These calculated values have been blurred a little, so none is exact

approximate HSE predicts that S on C's site next to interstitial N in 4H-SiC (space group P63mc) (remark: N_i can rearrange into a lower defect) has an association energy (isolated defects minus complex) for neutral pair from neutral constituents of 1.95 eV.